## Ga<sub>4</sub>Ni<sub>3</sub> (space group Ia-3d, #230), pair of Ga_Ni and Ni_Ga antisite defects, charge: 0
ML-r2SCAN results
energy to exchange two nearby atoms: 1.86 eV

## CoLiS<sub>2</sub> (space group I-42d, #122), pair of Li_Co and Co_Li antisite defects, charge: 0
ML-r2SCAN results
energy to exchange two nearby atoms: 0.67 eV

## In4S (space group P-421c), In and S on each other's sites, charge: 0
ML-r2SCAN results
energy to exchange two nearby atoms: 1.03 eV

## NaK<sub>7</sub> (space group Fm-3m, #225), pair of K_Na and Na_K antisite defects, charge: 0
ML-r2SCAN results
energy to exchange two nearby atoms: -0.14 eV

## AgNb<sub>3</sub> (space group Pm-3n, #223), pair of Ag_Nb and Nb_Ag antisite defects, charge: 0
ML-r2SCAN results
energy to exchange two nearby atoms: 0.21 eV

## rock-salt BiSe, pair of Se_Bi and Bi_Se antisite defects, charge: 0
ML-r2SCAN results
energy to exchange two nearby atoms: 0.98 eV

## WPt5Cu4 (space group P4/mmm), Cu and Pt on each other's sites, charge: 0
ML-r2SCAN results
energy to exchange two nearby atoms: 0.13 eV

## FeNi2Ir3Rh10 (space group I4/mmm), Ni and Rh on each other's sites, charge: 0
ML-r2SCAN results
energy to exchange two nearby atoms: -0.21 eV

## Rh2PtZn (space group Cm), Pt and Rh on each other's sites, charge: 0
ML-r2SCAN results
energy to exchange two nearby atoms: -0.20 eV

## Be<sub>4</sub>Si<sub>3</sub>Ge<sub>3</sub>O<sub>16</sub> (space group C2/m, #12), pair of Be_Ge and Ge_Be antisite defects, charge: 0
ML-r2SCAN results
energy to exchange two nearby atoms: 1.31 eV

## ZnMoP3Ru5 (space group Cmmm), Ru and P on each other's sites, charge: 0
ML-r2SCAN results
energy to exchange two nearby atoms: 2.62 eV

## LiAl3B8 (space group P6/mmm), Li and Al on each other's sites, charge: 0
ML-r2SCAN results
energy to exchange two nearby atoms: 0.02 eV

## SrGeSi₂O₇ (space group Cmcm, #63), (Si_Ge + Ge_Si) defect complex, charge: 0
ML-r2SCAN results
energy to exchange two nearby atoms: 0.69 eV

## Bi<sub>8</sub>AlBa<sub>4</sub> (space group Pmm2, #25), pair of Ba_Al and Al_Ba antisite defects, charge: 0
ML-r2SCAN+rVV10 results
energy to exchange two nearby atoms: 1.89 eV

## Ga<sub>3</sub>RuMn<sub>2</sub> (space group P4/mmm, #123), pair of Mn_Ru and Ru_Mn antisite defects, charge: 0
ML-r2SCAN results
energy to exchange two nearby atoms: 0.25 eV

## Ga<sub>2</sub>BaO<sub>6</sub> (space group P-31m, #162), pair of Ga_Ba and Ba_Ga antisite defects, charge: 0
ML-r2SCAN results
energy to exchange two nearby atoms: 5.35 eV